Estimates, from a fitted model

For each compound: ML-estimated Debye temperature [K]; ML-estimated highest phonon frequency [cm⁻¹]
Cu2.9Rb0.1SbSe4 | 230, 219
GdV15P2Ru11 | 420, 375
Al0.8Ga0.2 | 370, 320
As2 Cs2 O1 Ti2 | 180, 574
Ir3 Mg1 | 310, 266
Ca2YbReO6 | 440, 756
Eu0.95Fe4Co2.4Sb9.6 | 280, 278
Rb1 Zr13 | 250, 209
Ni0.6Fe1.4CrGa | 390, 269
Sr2Dy(CuO2)4 | 370, 624
As2 Ba2 Cu1 Fe2 O2 | 270, 399
Ir1 Te2 Ti6 | 320, 312
O7 S2 Sr1 V1 | 360, 1179
La1 O1 Sn3 | 200, 304
Ce2 Pt3 Si5 | 320, 412
Ru0.94Os0.06 | 530, 266
Mg3Te3As2Se3 | 200, 310
LaGaIn | 260, 214
Mn3 Se4 Sn1 | 210, 205
Nd26Ru7.92Fe0.08In9 | 180, 179
Ba3 Ir1 Si1 | 140, 272
BaFe2Ge2 | 280, 277
Ni0.97Sb0.03 | 440, 293
NaNdSi2O6 | 480, 1061